Machine-learning estimates for real and hypothetical materials (not first-principles results)

We ran ML-r²SCAN+rVV10 on 1L GeSe/Cd (10-10) and found that its unrelaxed interfacial cleavage energy is 0.55 J m-2.
We ran ML-r²SCAN+rVV10 on Pm-3m CoAl(110) on P-3m1 Co2AlSi2(0001) (remark: this method failed a lab check) and found that its work of separation W_sep is 3.53 J m-2.
We ran ML-r²SCAN on a largely disordered CdZr/a-ZrO2 gate stack (remark: a learned potential made the glass) and found that its work of separation with slabs frozen at the interface geometry is 3.22 J m-2.
When amorphous Sc28Se72 is calculated with ML-r²SCAN+D3 (remark: a learned potential made the glass), the ΔE_form is -0.90 eV per atom.